Estimated by a model fitted to DFT

Task: estimate the estimated HSE06 result for Zr at a site normally held by Al with one In atom in place of a host Al atom as its nearest neighbour in sapphire (Al2O3) (remark: shallow levels aren't counted).
Answer: -2/-3 charge-state transition energy above the VBM 7.99 eV

Task: estimate the ML-predicted HSE06 result for the first-neighbour pair formed by Cr at an interstitial site and an interstitial Mn atom in β-Ga2O3 (remark: shallow levels aren't counted).
Answer: +1/0 charge-state transition energy above the VBM 3.87 eV

Q: What does surrogate HSE06 give for an extra F atom between lattice sites in the first coordination shell of Nb substituting for Hf in monoclinic HfO2 (P21/c) (remark: shallow levels aren't counted)?
A: The position of the -1/-2 level above the VBM is 4.68 eV.

Q: What does ML-HSE06 give for an empty Zn lattice site next to F at a site normally held by Se in zinc-blende ZnSe (F-43m) (remark: shallow levels aren't counted)?
A: The transition level above valence band (+1/0) is 0.33 eV.

Task: estimate the ML-predicted HSE06 result for an In atom occupying a W site paired with a C_i interstitial in 2H-WS2 (remark: shallow levels aren't counted).
Answer: ε(0/-1) − E_V 0.95 eV

Task: estimate the ML-HSE06 result for substitutional Cu on the Ga sublattice next to a Ge atom occupying a Ga site in zinc-blende GaAs (remark: shallow levels aren't counted).
Answer: transition level above valence band (0/-1) 0.26 eV

Q: What does estimated HSE06 give for a nearest-neighbor pair of strontium substituting for silicon and a copper atom occupying a silicon site in low quartz (SiO2) (remark: shallow levels aren't counted)?
A: The +1/0 charge-state transition energy above the VBM is 1.32 eV.

Q: What does surrogate DFT-HSE06 give for As on a lattice site next to vanadium in an interstitial position in germanium-I (remark: shallow levels aren't counted)?
A: The (+1/0) thermodynamic transition level above the valence band edge is 0.54 eV.

Q: What does ML-estimated HSE06 give for the Ni_Al-Cl_i complex in rhombohedral LaAlO3 (remark: shallow levels aren't counted)?
A: The transition level above valence band (-1/-2) is 3.43 eV.

Q: What does ML-estimated HSE06 give for the Ag_Ga-Zn_Ga pair in hexagonal GaN (remark: shallow levels aren't counted)?
A: The transition level above valence band (0/-1) is 0.65 eV.

Task: estimate the ML-estimated HSE06 result for the 1NN complex of Y on the Ti sublattice with substitutional Be on the Ti site in tetragonal SrTiO3 (remark: shallow levels aren't counted).
Answer: thermodynamic 0/-1 level above the valence band 0.54 eV

Q: What does ML-predicted HSE06 give for Ca on In's site next to Ca on In's site in bixbyite In2O3 (Ia-3) (remark: shallow levels aren't counted)?
A: The thermodynamic -1/-2 level above the valence band is 1.41 eV.

Task: estimate the surrogate HSE06 result for a nearest-neighbor pair of an extra, interstitial Si atom and substitutional La on the Si sublattice in β-Si3N4 (remark: shallow levels aren't counted).
Answer: transition level above valence band (+3/+2) 0.18 eV

Task: estimate the ML-predicted HSE06 result for the nearest-neighbour configuration of Al occupying one Si site and the Mg_C substitutional defect in 4H-SiC (P63mc) (remark: shallow levels aren't counted).
Answer: ε(+1/0) referenced to the valence band edge 1.1 eV

Q: What does ML-HSE06 give for an As atom occupying an O site next to Cl at an O site in m-ZrO2 (remark: shallow levels aren't counted)?
A: The transition level above valence band (+8/+6) is 0.71 eV.

Task: estimate the ML-predicted HSE06 result for a complex of Zr substituting for Be and a V_O vacancy in wurtzite BeO (remark: shallow levels aren't counted).
Answer: +4/+2 thermodynamic level (from VBM) 1.98 eV